Surrogate-model predictions

Mo(110) on YVO4(110) (zircon structure)
functional: ML-estimated r2SCAN+rVV10
remark: this method failed a lab check: a work of adhesion's change between two substrates
interfacial work of separation: 1.7 J/m2